Machine-learning estimates, not calculations

sinoite (Si₂N₂O), silicon–niobium complex (Siᵢ–Nb_Si) by ML-estimated HSE06 => E_bind (positive = bound) for Nb_Si[+] + Siᵢ[+] ⇌ (Nb_Si-Siᵢ)[2+] 0.72 eV
beta-Si₃N₄, carbon–carbon complex (C_Si–C_N) by ML-predicted HSE06 => E_bind (positive = bound) for C_N[+] + C_Si[0] ⇌ (C_N-C_Si)[+] 2.2 eV
monoclinic Ga₂O₃, carbon–germanium complex (Cᵢ–Ge_Ga) by ML-estimated HSE06 => E_bind (positive = bound) for Fermi level at the host's own trapped hole's level -0.69 eV
monoclinic HfO₂, sodium–copper complex (Naᵢ–Cuᵢ) by estimated HSE06 => E_bind (positive = bound) for Cuᵢ[2+] + Naᵢ[+] ⇌ (Cuᵢ-Naᵢ)[3+] -0.29 eV
m-ZrO₂, lithium–fluorine complex (Liᵢ–Fᵢ) by ML-predicted HSE06 => E_bind (positive = bound) for neutral pair from neutral constituents 4.41 eV
hexagonal La2O3 (space group P-3m1), vacancy of O next to interstitial Li by ML-predicted HSE06 => E_bind (positive = bound) for V_O[2−] + Liᵢ[0] ⇌ (V_O-Liᵢ)[2−] 0.78 eV
wurtzite GaN, niobium–manganese complex (Nb_Ga–Mn_Ga) by surrogate HSE06 => E_bind (positive = bound) for Mn_Ga[0] + Nb_Ga[2+] ⇌ (Mn_Ga-Nb_Ga)[2+] 0.34 eV
zinc blende SiC, beryllium–boron complex (Be_Si–B_Si) by ML-HSE06 => E_bind (positive = bound) for neutral pair from neutral constituents 0.63 eV
wurtzite ZnO, gallium–carbon complex (Ga_O–C_O) by surrogate HSE06 => E_bind (positive = bound) for Fermi level at the conduction band minimum 0.69 eV
bixbyite In₂O₃ (space group Ia3̄, #206), vacancy–sulfur complex (V_In–S_O) by ML-HSE06 => E_bind (positive = bound) for Fermi level at the host's own trapped hole's level 5.1 eV
HfSiO4 (space group I41/amd), Ga on Si's site next to interstitial Fe by ML-HSE06 => E_bind (positive = bound) for Ga_Si[−] + Feᵢ[0] ⇌ (Ga_Si-Feᵢ)[−] 0.38 eV
2H-MoS2 (space group P63/mmc), C on S's site next to Li on Mo's site by estimated HSE06 => E_bind (positive = bound) for Fermi level at the valence band maximum 1.93 eV
rutile SnO₂ (space group P4₂/mnm, #136), niobium–beryllium complex (Nb_Sn–Be_Sn) by ML-predicted HSE06 => E_bind (positive = bound) for Fermi level in the middle of the gap 1.37 eV
α-Al2O3 (space group R-3c), N on O's site next to interstitial Be by ML-estimated HSE06 => E_bind (positive = bound) for Fermi level at the conduction band minimum 0.25 eV
h-BN (space group P6₃/mmc, #194), titanium–silicon complex (Ti_B–Si_N) by ML-HSE06 => E_bind (positive = bound) for Si_N[2+] + Ti_B[+] + h⁺ ⇌ (Si_N-Ti_B)[4+] 0.32 eV
2H-WSe2 (space group P63/mmc), Al on W's site next to B on W's site by ML-estimated HSE06 => E_bind (positive = bound) for Al_W[2−] + B_W[−] ⇌ (Al_W-B_W)[3−] -0.26 eV